Surrogate-model predictions for materials that may not exist:

At the ML-r2SCAN+rVV10 level, BaSe4Y2 (space group Cmcm) shows a m_e* of 0.52 m_0.